Surrogate-model predictions

Formula	Method	Interfacial work of separation [J m⁻²]
WC(10-11)/monoclinic MoO2(10-1)	ML-r2SCAN+rVV10	2.68
InSb(100)/NaI(100)	ML-r2SCAN+rVV10	0.39
NbAu2(10-10)/Nb(100)	ML-r2SCAN+rVV10	4.34
AgTcO4(001)/RbAlF4(001)	ML-r2SCAN+rVV10	0.18